## CaGa2Te2Se2 [Cccm]
ML-r2SCAN+rVV10 results
dE_g/dP: -38 meV/GPa

## Mg3CdO4 [R-3m]
ML-r2SCAN results
dE_g/dP: 32 meV/GPa